Within ML-r²SCAN with HSE06's shift, melt-quenched amorphous indium-germanium-selenium (28 at.% In, 44 at.% Ge and 28 at.% Se) (remark: a learned potential made the glass; this method failed a lab check) is found to have an estimated Tauc optical gap of 0.33 eV. Within ML-r²SCAN+rVV10, the (011) surface of AcSiS3 in P21/c is found to have a VBM depth below vacuum of 5.34 eV. melt-quenched amorphous Si$_{27}$B$_{10.5}$O$_{48.1}$N$_{14.4}$ was studied in ML-r²SCAN with HSE06's shift (remark: a learned potential made the glass; this method failed a lab check), where its estimated Tauc optical gap equals 5.68 eV. The Te$_{\mathrm{i}}$ defect in MgZn$_{3}$Te$_{4}$ in I$\bar{4}$2m (Δμ at the growth limit of lowest defect ΔH$_{f}$) was studied in ML-r²SCAN with HSE06 band edges (remark: further charges may be stable), where its E$_{form}$ (E$_{F}$ at midgap) equals 2.21 eV. Within an ML model of a learned potential, melt-quenched amorphous germanium-tellurium-selenium (49 at.% Ge, 11 at.% Te and 40 at.% Se) is found to have a density of 4.81 g/cm^3. Ca$_{2}$In/ZnO(000$\bar{1}$) was studied in ML-r²SCAN, where its γ$_{int}$ equals -3.36 J/m2. the GaAs$_{0.9375}$Sb$_{0.0625}$/Al$_{0.5625}$Ga$_{0.4375}$As$_{0.0625}$P$_{0.9375}$ heterojunction grown on GaAs$_{0.375}$P$_{0.625}$(110) was studied in ML-HSE06 + SOC (remark: this method failed a lab check), where its E$_{c}$(second layer) - E$_{c}$(first layer) equals -0.04 eV. The O$_{\mathrm{S}}$ defect in In$_{6}$S$_{7}$ in P2$_{1}$/m (Δμ at the growth limit of lowest defect ΔH$_{f}$) was studied in ML-r²SCAN with HSE06 band edges (remark: further charges may be stable), where its E$_{form}$ (E$_{F}$ at midgap) equals 0.74 eV. The (0001) surface of In4As2S3 in P-3m1 was studied in ML-r²SCAN+D4, where its VBM depth below vacuum equals 6.50 eV. Ba2SiS4 in Pnma was studied in ML-HSE, where its estimated E$_{gap}$ equals 3.92 eV. Within ML-r²SCAN, amorphous hafnium-tungsten-nickel (58 at.% Hf, 32 at.% W and 10 at.% Ni) (remark: a learned potential made the glass) is found to have a density of 14.93 g/cm^3. Within ML-r²SCAN, Ta$_{2}$C/In$_{2}$AsP(001) is found to have a γ$_{int}$ of 0.88 J/m2. Within ML-HSE06 + SOC, Al0.4375Ga0.5625As0.375P0.625/Zn0.8125Cd0.1875S on GaAs(110) (remark: this method failed a lab check) is found to have an E$_{c}$(second layer) - E$_{c}$(first layer) of -0.39 eV. Within ML-DD-RSH-CAM, interstitial As in Al2GaAsN2 in C2 (remark: further charges may be stable) is found to have an acceptor level (0/-) above E$_{v}$ of 2.03 eV. Within ML-r²SCAN with HSE06 band edges, MgCu$_{2}$/H-terminated diamond(111) (remark: this method failed a lab check) is found to have an electron Schottky barrier of 4.34 eV. the Ba$_{0.5}$Pb$_{0.5}$ZrO$_{3}$/LaLuO$_{3}$ heterojunction grown on BaSnO$_{3}$(001) was studied in an ML model of a dielectric-dependent hybrid + SOC (remark: this method failed a lab check), where its E$_{c}$(second layer) - E$_{c}$(first layer) equals 2.27 eV. Within ML-r²SCAN, Ba$_{13}$Sr$_{2}$ in P$\bar{1}$ is found to have an estimated E$_{gap}$ of 0.00 eV. CaMgCl4 in P21/c was studied in ML-r²SCAN, where its clamped-ion permittivity ε$_{∞}$ computed with the r2SCAN functional equals 2.74. Pt3Sn(111) on MgO(110) (rock salt structure) was studied in ML-r²SCAN+rVV10 with HSE06 band edges, where its electron Schottky barrier equals 3.46 eV. Within ML-r²SCAN+rVV10 with HSE06 band edges, the MgO(001) (rock salt structure)–Pd(111) interface is found to have an electron Schottky barrier of 4.13 eV. Sr$_{3}$UAs$_{4}$ in P2/c was studied in ML-r²SCAN, where its heat of formation equals -1.28 eV/atom. Rh$_{3}$IrZn in C2/m was studied in ML-r²SCAN, where its bulk modulus K equals 256 GPa. Within ML-r²SCAN+rVV10, melt-quenched amorphous germanium-arsenic-antimony-tellurium (31 at.% Ge, 29 at.% As, 7 at.% Sb and 33 at.% Te) (remark: a learned potential made the glass) is found to have a density of 5.36 g/cm^3. PbFe$_{2}$O$_{4}$ in P2$_{1}$/c was studied in ML-r²SCAN+U, where its estimated E$_{gap}$ equals 2.82 eV.